# Neural-network predictions (not calculations)

| Compound | Symmetry | System | Method | Work function φ [eV] |
|---|---|---|---|---|
| Sc3Ni2Al7(10-14) surface | R-3m | - | ML-r²SCAN | 3.95 |
| MgZr12Ta3Ge4N12 | P1 | (011) surface | ML-r²SCAN | 3.38 |
| Hf2Ni(100) surface | I4/mmm | - | ML-r²SCAN+rVV10 | 3.79 |
| LaMgRh(301) surface | Pnma | - | ML-r²SCAN | 3.03 |
| Ti6Zn2C(110) surface | Fm-3m | - | ML-r²SCAN | 3.61 |
| Co2AgSb | Cmcm | (010) surface | ML-r²SCAN | 4.23 |
| Y6Ge2Te3Se | C2/m | (201) surface | ML-r²SCAN+rVV10 | 3.31 |
| Ba4LaSe5 | I4/mmm | (001) surface | ML-r²SCAN+rVV10 | 1.88 |